The (001) surface of Zr3W2N3 [P4/nmm] was studied in ML-DFT-r2SCAN, where its adsorption energy of H by r2SCAN equals 0.12 eV.

The (0001) surface plane of Pd6Ga2As [P-62m] was studied in ML-RPBE, where its adsorption energy of H by RPBE equals -0.17 eV.

The (10-2) surface of Rh3Pt4As8P6 [P21/c] was studied in an ML model of the study of adsorption in HSE06 (starting from r2SCAN's structures), where its adsorption energy of H by HSE06 equals -0.58 eV.

Within ML-BEEF-vdW, on RPBE's structures, the (11-20) surface plane of La10ZrGeTe5S5 [P3m1] is found to have an adsorption energy of OOH by BEEF-vdW of 1.62 eV.

The (0001) surface plane of Sr3Ti2N4 [P-3m1] was studied in ML-DFT-r2SCAN, where its adsorption energy of O by r2SCAN equals -2.09 eV.

The (103) surface of BaAuGa2Ni [I4mm] was studied in ML-DFT-r2SCAN, where its adsorption energy of H by r2SCAN equals -0.34 eV.

Within ML-BEEF-vdW, on RPBE's structures, the (010) surface plane of BaRhPdMgTl [Cmc2_1] is found to have an adsorption energy of H by BEEF-vdW of -0.41 eV.

The (101) surface plane of Sr2ZrO4 [I4/mmm] was studied in an ML model of the study of adsorption in HSE06 (starting from r2SCAN's structures), where its adsorption energy of F by HSE06 equals 0.19 eV.

Within ML-RPBE, the (001) surface plane of Mn5Ga6 [C2/m] is found to have an adsorption energy of CO by RPBE of -1.16 eV.

Within an ML model of the study of adsorption in HSE06 (starting from r2SCAN's structures), the (104) surface plane of MnNi14Ge [P4/mmm] is found to have an adsorption energy of H by HSE06 of -0.77 eV.

Within ML-DFT-r2SCAN, the (01-11) surface plane of MnZn4Ir10Ru5Au3 [P-3m1] is found to have an adsorption energy of S by r2SCAN of -2.35 eV.

Within an ML model of the study of adsorption in HSE06+D4 (starting from r2SCAN's structures), the (11-21) surface of Re4FeAlB2 [P-6m2] is found to have an adsorption energy of CO by HSE06+D4 of -2.60 eV.

The (111) surface plane of Cu6InO8 [Fm-3m] was studied in an ML model of the study of adsorption in HSE06+D4 (starting from r2SCAN's structures), where its adsorption energy of H by HSE06+D4 equals -1.74 eV.

Within ML-DFT-r2SCAN, the (011) surface plane of ZrIrTi [Imma] is found to have an adsorption energy of N by r2SCAN of -2.79 eV.

The (10-13) surface plane of Cs3MoC15 [P-3m1] was studied in an ML model of the study of adsorption in HSE06+D4 (starting from r2SCAN+rVV10's structures), where its adsorption energy of H by HSE06+D4 equals -0.39 eV.

Within an ML model of the study of adsorption in HSE06+D4 (starting from r2SCAN's structures), the (114) surface plane of Al4Zn3Ge [I4/mmm] is found to have an adsorption energy of H by HSE06+D4 of -0.10 eV.